crystal & symmetry & case & theory & remark & result \\
\hline
amorphous Ge47Si36Se17 & - & - & ML-r²SCAN+rVV10 & a learned potential made the glass & Young's modulus 79 GPa \\
amorphous Sc$_{12}$P$_{16}$Te$_{10}$Se$_{62}$ & - & - & ML-r²SCAN+rVV10 & a learned potential made the glass & density 4.17 g/cm³ \\
Mg$_{18}$InZr$_{20}$W$_{40}$ & P1 & - & ML-r²SCAN & - & bulk modulus 140 GPa \\
HfZrTiFePt$_4$ & Cm & V$_\text{Hf}^{0}$ defect, Hf-rich limit & ML-r²SCAN & - & formation energy 3.67 eV \\
ScRh4 & I4/m & - & ML-r²SCAN & - & plasma frequency 3.72 eV \\
W$_2$C(111) (Pbcn)/KAlF$_4$(001) (P4/mbm) contact & - & - & ML-r²SCAN+rVV10 with HSE06 band edges & this method failed a lab check & electron barrier 3.00 eV \\
amorphous W79Zr21 oxynitride with 18% N & - & - & ML-r²SCAN+rVV10 & a learned potential made the glass & formation energy -2.24 eV/atom \\
amorphous Si$_{0.53}$Ta$_{0.47}$O$_{1.543}$N$_{0.461}$ & - & - & ML-r²SCAN & a learned potential made the glass & formation energy -2.41 eV/atom \\